Values estimated by a neural network (not calculations)

Within ML-r2SCAN, a hexagonal Zn₂AuTlO₄(112̄0) slab (P6₃/mmc) is found to have an ionization energy of 5.31 eV. Within ML-r2SCAN+rVV10, a triclinic C₁₇H₁₆N₂O₄(010) slab (P1̄) is found to have an ionization energy of 5.24 eV. a triclinic SrAl₄Si₃C₂N₆(121) slab (P1) was studied in ML-r2SCAN, where its ionization energy equals 4.55 eV. Within ML-r2SCAN, a tetragonal Mg₃GaRu₃Cl₂₁(110) slab (P4₁) is found to have an ionization energy of 7.06 eV. Within ML-r2SCAN+rVV10, a monoclinic CHLiO₂(110) slab (C2/c) is found to have an ionization energy of 6.64 eV. Within ML-r2SCAN+rVV10, the (211) surface of Ca3TeS2 (Immm) is found to have an ionization energy of 4.68 eV. a monoclinic La₄Mg₉V₆O₃₀(100) slab (P2/m) was studied in ML-r2SCAN+U+rVV10, where its ionization energy equals 6.67 eV. The (111) surface of ZnF2 (Pa-3) was studied in ML-r2SCAN+rVV10, where its ionization energy equals 8.69 eV. a monoclinic lithium oxalate(111̄) slab (P2₁/c) was studied in ML-r2SCAN+rVV10, where its ionization energy equals 6.61 eV. an orthorhombic SrHfN₂(100) slab (Pna2₁) was studied in ML-r2SCAN+rVV10, where its ionization energy equals 2.81 eV. Within ML-r2SCAN+rVV10, the (011) surface of K2TeS3 (P21/c) is found to have an ionization energy of 5.06 eV. Within ML-r2SCAN, an orthorhombic Rb₂TeS₂(100) slab (Cmc2₁) is found to have an ionization energy of 4.55 eV. Within ML-r2SCAN, the (01-1) surface of Ag3W3O9(AsO4) (P-1) is found to have an ionization energy of 6.61 eV. Within ML-r2SCAN+rVV10, a rhombohedral TlFeS₂(0001) slab (R3̄m) is found to have an ionization energy of 4.22 eV. Within ML-r2SCAN, a monoclinic Cu₁₂Fe₁₇OsO₄₀(101) slab (C2/m) is found to have an ionization energy of 5.22 eV. Within ML-r2SCAN+rVV10, an orthorhombic ZrONH(101) slab (Pnma) is found to have an ionization energy of 5.24 eV. Within ML-r2SCAN, the (111) surface of Ca3AlP3 (Cmce) is found to have an ionization energy of 3.75 eV. a monoclinic Au₂AsS₂(201̄) slab (C2/m) was studied in ML-r2SCAN, where its ionization energy equals 5.41 eV. Within ML-r2SCAN, a tetragonal BeZnGe₂As₄(100) slab (I4̄) is found to have an ionization energy of 5.04 eV. Within ML-r2SCAN, a triclinic magnesium metatitanate(201) slab (P1̄) is found to have an ionization energy of 7.14 eV. The (01-15) surface of Zn4FeSe5 (R3m) was studied in ML-r2SCAN+rVV10, where its ionization energy equals 5.27 eV. Within ML-r2SCAN, a triclinic Ra₂₄BiZr₅O₃₆(11̄0) slab (P1̄) is found to have an ionization energy of 2.54 eV. a rhombohedral KMg₄P₃(0001) slab (R3̄m) was studied in ML-r2SCAN+rVV10, where its ionization energy equals 1.84 eV. Within ML-r2SCAN, a cubic Tb₂CdTe₄(110) slab (Fd3̄m) (remark: 4f levels left out) is found to have an ionization energy of 5.20 eV. an orthorhombic Cs₃KPtTe(010) slab (Pmc2₁) was studied in ML-r2SCAN+rVV10, where its ionization energy equals 2.58 eV. a tetragonal Y₂Ge₃O₃N₄(101) slab (P4̄2₁m) was studied in ML-r2SCAN, where its ionization energy equals 5.11 eV. Within ML-r2SCAN+U, an orthorhombic LaYGe₂O₇(011) slab (Imma) is found to have an ionization energy of 6.48 eV. a trigonal LaIn₆O₇(011̄3) slab (P3̄m1) was studied in ML-r2SCAN+U, where its ionization energy equals 4.94 eV. Within ML-r2SCAN+rVV10, a monoclinic Ba₂Cu₂S₃(111̄) slab (C2/m) is found to have an ionization energy of 3.74 eV. The (0001) surface of CaCdSeS (P3m1) was studied in ML-r2SCAN, where its ionization energy equals 6.04 eV. Within ML-r2SCAN, an orthorhombic Ga₂Ge₂Te₇(110) slab (Cmc2₁) is found to have an ionization energy of 5.15 eV. Within ML-r2SCAN+rVV10, a monoclinic Cr₄InGa₃As₈N₂₄(001) slab (P2₁/c) is found to have an ionization energy of 5.27 eV.